Compound; Space group; Method; Shear modulus μ [GPa]
Cr3AuAl2; P-3m1; ML-r2SCAN; 63
CaDy2O4; P-1; ML-r2SCAN; 62
CrCuPdCl3F8; P1; ML-r2SCAN; 12.4
LaMgZn2Ni7Pt7; P4mm; ML-r2SCAN; 69